Estimates for ideal, clean interfaces

ML-r²SCAN+rVV10 run on Ru₂B₃(101̄1) [P6₃/mmc] with a cesium(100) [Im3̄m] overlayer finished: interfacial work of separation = 1.19 J m⁻²
ML-r²SCAN+rVV10 run on nickel germanide (001) [Pnma] with an yttrium disilicide (101̄0) [P6/mmm] overlayer finished: interfacial work of separation = 2.37 J m⁻²
ML-r²SCAN+rVV10 run on zinc tin arsenide (110) [I4̄2d] with a VTc(110) [Pm3̄m] overlayer (remark: this method failed a lab check: work of separation) finished: interfacial work of separation = 2.8 J m⁻²
ML-r²SCAN+rVV10 run on TmIn₃(100) [Pm3̄m] with a diiridium phosphide (111) [Fm3̄m] overlayer finished: interfacial work of separation = 3.1 J m⁻²
ML-r²SCAN+rVV10 run on I4/mmm Y2BiO2(001) on Pm-3m FeRh(100) finished: interfacial work of separation = 2.75 J m⁻²
ML-r²SCAN+rVV10 run on LiRhO₂(101̄4) [R3̄m] with a Hf₂Ge(211) [I4/mcm] overlayer (remark: this method failed a lab check: work of separation) finished: interfacial work of separation = 3.27 J m⁻²
ML-r²SCAN+rVV10 run on magnesium(101̄0) [P6₃/mmc] with a ruthenium(0001) [P6₃/mmc] overlayer finished: interfacial work of separation = 2.93 J m⁻²
ML-r²SCAN+rVV10 run on zirconia(110) [Fm3̄m] with a KDyS₂(101̄4) [R3̄m] overlayer finished: interfacial work of separation = 0.88 J m⁻²
ML-r²SCAN+rVV10 run on yttrium niobate (010) [C2/c] with a Ti₂AlC(0001) [P6₃/mmc] overlayer (remark: this method failed a lab check: work of separation) finished: interfacial work of separation = 2.46 J m⁻²
ML-r²SCAN+rVV10 run on thulium(0001) [P6₃/mmc] with a TiRu(110) [Pm3̄m] overlayer finished: interfacial work of separation = 3.63 J m⁻²
ML-r²SCAN+rVV10 run on Bi₂Te₂S(0001) [R3̄m] with an AgCu₂PS₄(010) [Pmn2₁] overlayer finished: interfacial work of separation = 0.31 J m⁻²
ML-r²SCAN+rVV10 run on CoPt(001) [P4/mmm] with an AuSn₄(010) [Ccce] overlayer finished: interfacial work of separation = 3.06 J m⁻²
ML-r²SCAN+rVV10 run on Ba₂TiSi₂O₈(100) [P4bm] with a molybdenum monocarbide (112̄0) [P6̄m2] overlayer (remark: this method failed a lab check: work of separation) finished: interfacial work of separation = 1.45 J m⁻²
ML-r²SCAN+rVV10 run on TbZn(110) [Pm3̄m] with a palladium(111) [Fm3̄m] overlayer finished: interfacial work of separation = 4.05 J m⁻²
ML-r²SCAN+rVV10 run on chromium(110)/TiSi-ended pentatitanium trisilicide (0001) interface (remark: this method has passed no lab check, and failed one on pairs that react) finished: interfacial work of separation = 3.66 J m⁻²
ML-r²SCAN+rVV10 run on zinc oxide (101̄0) [P6₃mc] with a Sc₃InN(111) [Pm3̄m] overlayer (remark: this method failed a lab check: work of separation) finished: interfacial work of separation = 2.78 J m⁻²
ML-r²SCAN+rVV10 run on barium indate (100) [Ima2] with a PZT 50/50 (100) [I4mm] [perovskite (110)] overlayer finished: interfacial work of separation = 1.9 J m⁻²
ML-r²SCAN+rVV10 run on sodium bromide (100) [Fm3̄m] with a strontium telluride (100) [Fm3̄m] overlayer finished: interfacial work of separation = 0.23 J m⁻²
ML-r²SCAN+rVV10 run on silver copper sulfide (001) [Cmcm] with a gadolinium niobate (010) [C2/c] overlayer finished: interfacial work of separation = 0.59 J m⁻²
ML-r²SCAN+rVV10 run on iron(110)/TaN-ended ditantalum nitride (1̄21̄1) interface (remark: this method has passed no lab check, and failed one on pairs that react) finished: interfacial work of separation = 4.18 J m⁻²
ML-r²SCAN+rVV10 run on zirconium disilicide (001) [Cmcm] with a holmium monosulfide (100) [Fm3̄m] overlayer finished: interfacial work of separation = 1.55 J m⁻²
ML-r²SCAN+rVV10 run on P-3m1 Ta2C(01-11) on Pbcn Mo2C(101) finished: interfacial work of separation = 4.31 J m⁻²
ML-r²SCAN+rVV10 run on copper(001)/Sr-ended strontium stannate (010) interface (remark: this method failed a lab check: a work of adhesion's change between two substrates) finished: interfacial work of separation = 1.08 J m⁻²
ML-r²SCAN+rVV10 run on bismuth sulfide (100) [Pnma] with an indium monosulfide (100) [Pnnm] overlayer finished: interfacial work of separation = 0.32 J m⁻²
ML-r²SCAN+rVV10 run on sodium chloride (110) [Fm3̄m] with a barium magnesium niobate (112̄0) [P3̄m1] overlayer finished: interfacial work of separation = 0.73 J m⁻²
ML-r²SCAN+rVV10 run on ScAlN₂(010) [Pmc2₁] [wurtzite (10-10)] with a potassium bromide (100) [Fm3̄m] overlayer finished: interfacial work of separation = 0.59 J m⁻²
ML-r²SCAN+rVV10 run on Pm-3m YZn(111) on P4/mmm TaRu(110) finished: interfacial work of separation = 3.42 J m⁻²
ML-r²SCAN+rVV10 run on CuPd(110)/thorium dioxide (111) interface (remark: this method failed a lab check: a work of adhesion's change between two substrates) finished: interfacial work of separation = 1.15 J m⁻²
ML-r²SCAN+rVV10 run on indium(110) [I4/mmm] with an AlTi₄N₃(0001) [P6₃/mmc] overlayer finished: interfacial work of separation = 3.02 J m⁻²
ML-r²SCAN+rVV10 run on Ga₂AsP(001) [P4̄m2] [zincblende (100)] with a silver copper sulfide (010) [Cmcm] overlayer finished: interfacial work of separation = 0.69 J m⁻²
ML-r²SCAN+rVV10 run on vanadium(110)/calcium tungstate (001) interface (remark: this method failed a lab check: a work of adhesion's change between two substrates) finished: interfacial work of separation = 2.21 J m⁻²
ML-r²SCAN+rVV10 run on Sb₂Te₂Se(0001) [R3̄m] with a gallium(111) [Cmce] overlayer (remark: this method failed a lab check: work of separation) finished: interfacial work of separation = 0.5 J m⁻²